Machine-learning estimates, not calculations

Formula  Space group  Case  Theory  Result
diamond cubic Si  Fd-3m  interstitial N next to interstitial Ni  ML-estimated HSE06  binding energy (positive if they attract) (between neutral defects) 0.76 eV
GaN  -  Ga–H defect pair (Ga_i–H_i)  ML-predicted HSE06  binding energy (positive if they attract) (Fermi level at the conduction band's bottom) 1.77 eV
cubic BN  -  C–K defect pair (C_B–K_B)  ML-predicted HSE06  binding energy (positive if they attract) (Fermi level at mid-gap) 2.12 eV
3C-SiC  F-43m  N on Si's site next to S on Si's site  ML-estimated HSE06  binding energy (positive if they attract) (N_Si(0) + S_Si(0) → N_Si–S_Si(0)) 1.21 eV
alpha-SnO  -  C–Co defect pair (C_O–Co_i)  ML-HSE06  binding energy (positive if they attract) (C_O(0) + Co_i(+1) → C_O–Co_i(+1)) 0.59 eV
monoclinic ZrO2  -  C–vacancy defect pair (C_Zr–Vac_O)  ML-estimated HSE06  binding energy (positive if they attract) (C_Zr(-2) + v_O(+1) → C_Zr–v_O(-1)) 1.87 eV
wurtzite AlN  P63mc  O on N's site next to interstitial vanadium (V, which isn't a vacancy)  estimated HSE06  binding energy (positive if they attract) (O_N(-1) + vanadium_i(-1) → O_N–vanadium_i(-2)) 1.14 eV
2H-WSe2  P63/mmc  Sn on W's site next to interstitial Fe  ML-HSE06  binding energy (positive if they attract) (Fermi level at mid-gap) 1.38 eV
beta-Si3N4  -  K–Si defect pair (K_Si–Si_N)  ML-HSE06  binding energy (positive if they attract) (Fermi level at mid-gap) 3.77 eV
hexagonal La2O3  #164  S–vacancy defect pair (S_O–Vac_O)  ML-predicted HSE06  binding energy (positive if they attract) (S_O(+2) + v_O(+2) → S_O–v_O(+4)) 0.13 eV
rhombohedral LaAlO3  #167  Ge–Mn defect pair (Ge_La–Mn_i)  ML-HSE06  binding energy (positive if they attract) (Ge_La(+1) + Mn_i(+3) → Ge_La–Mn_i(+4)) 0.82 eV
baddeleyite-type HfO2  -  As–Ta defect pair (As_Hf–Ta_Hf)  ML-HSE06  binding energy (positive if they attract) (Fermi level at the host's own trapped hole's level) 0.03 eV